Estimates from a network trained on simulations for materials that may not exist

When Ni3ZrN (space group Pm-3m) is calculated with ML-r2SCAN, the daylight through a 10 nm film is 31.4 %.
We ran ML-r2SCAN on La₃Ni₄Pd₅Pt₅Si (space group Imma) and found that its daylight through a 10 nm film is 21.8 %.
When PPdY (space group P6₃/mmc) is calculated with ML-r2SCAN, the daylight through a 10 nm film is 27.1 %.
We ran ML-r2SCAN+rVV10 on Ag₃BaGe₂ (space group C2/m) and found that its daylight through a 10 nm film is 37.3 %.
We ran ML-r2SCAN on Au₃Ba₁₃P₂Si₂Zn₄ (space group Pn3̄) and found that its daylight through a 10 nm film is 42.5 %.
We ran ML-r2SCAN on CoIrNbTi (space group F4̄3m) and found that its daylight through a 10 nm film is 18.8 %.
When SrAl4Co2NiB2 (space group Fmmm) is calculated with ML-r2SCAN, the daylight through a 10 nm film is 31.7 %.
We ran ML-r2SCAN on Ca₂Ga₄Ir₃Pd (space group P4̄m2) and found that its daylight through a 10 nm film is 23.8 %.
When Cu₂PtSc₄Zn (space group R3̄m) is calculated with ML-r2SCAN, the daylight through a 10 nm film is 45.2 %.
We ran ML-r2SCAN on Au₂Pd₃ (space group R3̄c) and found that its daylight through a 10 nm film is 26.8 %.
When SrRuGa (space group P4/nmm) is calculated with ML-r2SCAN, the daylight through a 10 nm film is 35.9 %.
We ran ML-r2SCAN on Ba₆La₇Pt₇Zn₂ (space group P3) and found that its daylight through a 10 nm film is 42.8 %.